# Approximate values from a learned model (not first-principles results)

1. Li2MgGeS4 in Pmn21, no. 31: ML-DFT-HSE06 electronic permittivity 4.04
2. film of V3Sn on SiGe(100): ML-r2SCAN with HSE06 band edges (remark: this method failed a lab check) electron barrier 0.62 eV
3. MgAl2Se4 in Pm, no. 6, (001) facet: ML-RPBE adsorption energy of H by RPBE 1.62 eV
4. C5H7Cl2N5 in Pnma, no. 62: ML-r2SCAN+rVV10 hole mass 6.4 m_e
5. Rh3Cu2Al4 in I4/mmm, no. 139: ML-DFT-r2SCAN phonon-limited resistivity at 300 K 9.7 μΩ cm
6. ScMn2Co2AsP in P2/m, no. 10: ML-DFT-PBEsol estimated band gap 0.00 eV
7. LuBiO3 in R-3: ML-DFT-r2SCAN static dielectric constant 22.7
8. TaVCrB4Mo in Amm2, no. 38: ML-DFT-r2SCAN plasma energy in r2SCAN 3.47 eV
9. film of CuS2 on AlAs(110): ML-r2SCAN with HSE06 band edges (remark: this method failed a lab check) electron barrier 0.95 eV
10. MnV2O6 in Pbcn: ML-DFT-r2SCAN (remark: without LO-TO splitting) highest zone-center phonon 859 cm⁻¹
11. CaSi2 on ZnO(0001): ML-r2SCAN with HSE06 band edges (remark: this method failed a lab check) electron barrier -0.70 eV
12. melt-quenched amorphous Si34.9Mg6.7O22.2N36.2: ML-r2SCAN+rVV10 (remark: a learned potential made the glass) formation energy -1.74 eV/atom
13. CaGa2Se2S2 in C2/m, no. 12: ML-DFT-HSE06 electronic permittivity 5.41
14. monoclinic Ta2Se3(10-1) on top of cubic PbTe(100): ML-r2SCAN+rVV10 (remark: this method failed a lab check) work of separation 0.38 J/m²
15. CuZn(110)–molybdenum disilicide-structured MoSi2(101) interface: ML-r2SCAN+rVV10 (remark: this method failed a lab check) work of separation 2.95 J/m²
16. CaAg2SiO4 in I-42m: ML-DFT-r2SCAN hole mass 1.65 m_e